A fitted model's guesses for known or invented materials:

Crystal  Space group  Theory  Mean sound speed [km/s]
NbPdS$_3$  C2/c  ML-r2SCAN+rVV10  2.35
LuCuO$_3$  P6$_3$cm  ML-r2SCAN+U  3.28
Ir$_3$Si  I4/mcm  ML-DFT-r2SCAN  2.95
La$_8$InY$_7$O$_{24}$  Pm$\bar{3}$m  ML-DFT-r2SCAN  3.61
V$_3$FeCu$_2$O$_{10}$  R$\bar{3}$  ML-DFT-r2SCAN  3.45
LaY$_2$Mg$_3$Rh$_2$Si  Amm2  ML-DFT-r2SCAN  2.69
Pt2IrAgAl4  R-3m, rhombohedral  ML-DFT-r2SCAN  2.45
Zr5CrSn3Ge4  R3m  ML-DFT-r2SCAN  3.09
Ba$_2$CoF$_7$  C2/c  ML-DFT-r2SCAN  2.22
Hf$_4$C$_2$O  C2/m  ML-DFT-r2SCAN  3.40
Rh$_2$SiSn  P2$_1$/m  ML-DFT-r2SCAN  2.97
PdRuSb$_4$  P2/m  ML-DFT-r2SCAN  2.87
Ca$_3$Pd$_2$Ga$_2$  Pbcm  ML-DFT-r2SCAN  2.61
Sr$_3$P$_4$  Fdd2  ML-r2SCAN+rVV10  3.24
Ta$_4$SbSe  Cmmm  ML-DFT-r2SCAN  2.03
Mn$_2$Ni$_6$N  Fm$\bar{3}$m  ML-DFT-r2SCAN  3.40